Machine-learning estimates, not calculations

ML-predicted HSE06 run on alpha-Al2O3 (R-3c), extra, interstitial F atom beside an extra, interstitial Al atom finished: pair binding energy at total charge +3 = 0.48 eV